Approximate values from a learned model for materials that may not exist (not first-principles results):

## Pt$_4$Ru$_2$V [C2/m, no. 12]
ML-r2SCAN results
predicted band gap E$_g$: 0.00 eV

## VRh2Fe3 [P4/mmm]
ML-r2SCAN results
predicted band gap E$_g$: 0.00 eV